Surrogate-model predictions

F-43m BeTe(110) on I-42d CuGaSe2(103) by ML-predicted r2SCAN+rVV10 → W<sub>sep</sub> 0.41 J m⁻²